# A fitted model's guesses for real and hypothetical materials (not simulated directly)

We ran ML-r²SCAN on HfNi2Pd (P4/mmm) and found that its elastic shear modulus is 96 GPa.
We ran ML-r²SCAN on Bi2SeS2 (P21/m) and found that its elastic shear modulus is 11.8 GPa.
We ran ML-r²SCAN on Y4Mg6Sc3Si6Ge2 (P6_3/mmc) and found that its elastic shear modulus is 60 GPa.
We ran ML-r²SCAN on InHf3Ti3N8 (R-3m) and found that its elastic shear modulus is 141 GPa.
We ran ML-r²SCAN on Np4Sc4Hg2N9 (P-3m1) and found that its elastic shear modulus is 69 GPa.
We ran ML-r²SCAN on Ba3Pd3Sn (Cmcm) and found that its elastic shear modulus is 13.5 GPa.
We ran ML-r²SCAN on Sr3Ni3Ge7 (Amm2) and found that its elastic shear modulus is 43.5 GPa.
When Pd8Sb3 (P-3) is calculated with ML-r²SCAN, the elastic shear modulus is 31.3 GPa.
We ran ML-r²SCAN on LaSc2Pd (P4/mmm) and found that its elastic shear modulus is 27.4 GPa.
We ran ML-r2SCAN+rVV10 on Bi2SnS4 (R-3m) and found that its elastic shear modulus is 21.9 GPa.
We ran ML-r²SCAN on Be4Si6Ag2Ru3 (R3m) and found that its elastic shear modulus is 82 GPa.
We ran ML-r²SCAN on Ga24NbB7N32 (P1) and found that its elastic shear modulus is 114 GPa.
When WCoB3 (Cmcm) is calculated with ML-r²SCAN, the elastic shear modulus is 186 GPa.
When NaAg7Cd4Si4Te8Se8 (P1) is calculated with ML-r2SCAN+rVV10, the elastic shear modulus is 12.6 GPa.
When Ir3Ge4Sn4 (Cm) is calculated with ML-r²SCAN, the elastic shear modulus is 59 GPa.
When Ca8Si11 (Imm2) is calculated with ML-r²SCAN, the elastic shear modulus is 40.6 GPa.
We ran ML-r²SCAN on Ba2Y2ScCuB2S10 (Cm) and found that its elastic shear modulus is 27.0 GPa.
We ran ML-r²SCAN on SrCdGa3 (I-4m2) and found that its elastic shear modulus is 36.8 GPa.
When Ti4VC5 (I4/mmm) is calculated with ML-r²SCAN, the elastic shear modulus is 208 GPa.
We ran ML-GGA-PBEsol on PrMoSi4 (P6_3/mmc) and found that its elastic shear modulus is 80 GPa.
When CoSn(SO4)2 (P-1) is calculated with ML-r2SCAN+U, the elastic shear modulus is 29.4 GPa.
We ran ML-r2SCAN+U on CeOBr (P4/nmm) and found that its elastic shear modulus is 27.7 GPa.
When Fe3Ir6OsPt4Rh2 (P4mm) is calculated with ML-GGA-PBEsol, the elastic shear modulus is 171 GPa.
When TiAl2ZnO6 (Cc) is calculated with ML-r²SCAN, the elastic shear modulus is 86 GPa.